Surrogate-model predictions

With ML-r2SCAN+rVV10, we obtain for P-3m1 AgScSe2(10-10) on Pnma BaBr2(101) a work per unit area to separate the interface into two free surfaces of 0.59 J/m².
Calculations on a film of orthorhombic TiSi(210) on tetragonal V5Si3(101) with ML-r2SCAN+rVV10 yield a work per unit area to separate the interface into two free surfaces of 3.5 J/m².
Calculations on Pb(111)/TiSi2(010) (C49 type) with ML-r2SCAN+rVV10 (remark: this method has passed no lab check, and failed one on pairs that react) yield a reversible work per unit area to separate the interface into two free surfaces of 1.34 J/m².
With ML-r2SCAN+rVV10, we obtain for a film of hexagonal NbN(10-11) on rhombohedral GeSb2Te4(0001) (remark: this method failed a lab check: work of separation) a work per unit area to separate the interface into two free surfaces of 1.8 J/m².
Calculations on a film of L12 HfIr3(100) on rock-salt ThSe(100) with ML-r2SCAN+rVV10 yield a work per unit area to separate the interface into two free surfaces of 3.66 J/m².
Calculations on Tl(0001) on YF3(010) (β-YF3 structure) with ML-r2SCAN+rVV10 (remark: this method failed a lab check: a work of adhesion's change between two substrates) yield a reversible work per unit area to separate the interface into two free surfaces of 0.31 J/m².
Calculations on a film of cubic Fe(100) on SiC(100) [F-43m] with ML-r2SCAN+rVV10 (remark: this method failed a lab check: work of separation) yield a work per unit area to separate the interface into two free surfaces of 5.99 J/m².
With ML-r2SCAN+rVV10, we obtain for Fm-3m NaBr(110) on Pnma SrHfO3(001) a work per unit area to separate the interface into two free surfaces of 1.06 J/m².
With ML-r2SCAN+rVV10, we obtain for a film of rhombohedral RbSmS2(0001) on cubic Na2S(111) a work per unit area to separate the interface into two free surfaces of 0.48 J/m².
With ML-r2SCAN+rVV10, we obtain for a film of hexagonal Ti(0001) on hexagonal CaIn2P2(10-10) (remark: this method failed a lab check: work of separation) a work per unit area to separate the interface into two free surfaces of 2.24 J/m².
With ML-r2SCAN+rVV10, we obtain for a film of orthorhombic RuP2(001) on tetragonal RbAgO(101) a work per unit area to separate the interface into two free surfaces of 1.22 J/m².
Calculations on a film of hexagonal YCu5(11-21) on cubic Ir(100) with ML-r2SCAN+rVV10 yield a work per unit area to separate the interface into two free surfaces of 4.59 J/m².
Calculations on a film of orthorhombic Cu3Sn(001) on L12 VIr3(100) with ML-r2SCAN+rVV10 yield a work per unit area to separate the interface into two free surfaces of 3.92 J/m².
With ML-r2SCAN+rVV10, we obtain for a film of hexagonal SrPd5(11-21) on B2 YAg(110) a work per unit area to separate the interface into two free surfaces of 3.34 J/m².
Calculations on a film of FeB-type ZrGe(001) on cubic CoGa(111) with ML-r2SCAN+rVV10 yield a work per unit area to separate the interface into two free surfaces of 4.02 J/m².
Calculations on a film of C15 ScNi2(111) on cubic Fe(100) with ML-r2SCAN+rVV10 yield a work per unit area to separate the interface into two free surfaces of 3.8 J/m².